Ba2SnTe3F2 [Pnma], (101) face by ML-RPBE => adsorption energy of N by RPBE 2.0 eV
Pb3NdAlTi3O12 [R3c], temperature: 300 K by ML-r²SCAN => isotopically pure lattice thermal conductivity 1.7 W/(m K)
Ba3LaB24 [P4/mmm] by ML-r²SCAN => formation energy -0.6 eV/atom
AgCoO2(0001)/Ge(100) stack, lattice match 2 by ML-r2SCAN+rVV10 (remark: this method failed a lab check) => work of separation 2.2 J/m²